Pd(001) deposited on MgCO3(10−14) (calcite structure) / ML-r2SCAN+rVV10 with HSE06 band edges / n-SBH 3.13 eV
Mg(0001) deposited on CaO(110) (rock salt structure) / ML-r2SCAN+rVV10 with HSE06 band edges / n-SBH 1.29 eV
Os(0001) deposited on Zr-terminated CaZrO3(010) (orthorhombic perovskite structure) / ML-r2SCAN+rVV10 with HSE06 band edges / n-SBH 2.52 eV
Au(111) deposited on LiF(001) (rock salt structure) / ML-r2SCAN+rVV10 with HSE06 band edges / n-SBH 6.63 eV
AgMg(110) on Ta3N5(011) (pseudobrookite structure) / ML-r2SCAN+rVV10 with HSE06 band edges / n-SBH 0.05 eV
Ni(001) deposited on NaF(110) (rock salt structure) / ML-r2SCAN+rVV10 with HSE06 band edges / n-SBH 3.16 eV
Os(0001) deposited on GeO2(100) (rutile structure) / ML-r2SCAN+rVV10 with HSE06 band edges / n-SBH 0.76 eV
Mo(110) on Sr-ended SrHfO3(101) (orthorhombic perovskite structure) / ML-r2SCAN+rVV10 with HSE06 band edges / n-SBH 1.79 eV
Li(110) deposited on Sr-terminated SrZrO3(101) (orthorhombic perovskite structure) / ML-r2SCAN+rVV10 with HSE06 band edges / n-SBH 1.01 eV
Ni(111) deposited on LaOBr(001) (matlockite structure) / ML-r2SCAN+rVV10 with HSE06 band edges / n-SBH 1.44 eV
Pb(111) on BaO(001) (rock salt structure) / ML-r2SCAN+rVV10 with HSE06 band edges / n-SBH 1.45 eV
W(110) on PbWO4(001) (scheelite structure) / ML-r2SCAN+rVV10 with HSE06 band edges / n-SBH 1.51 eV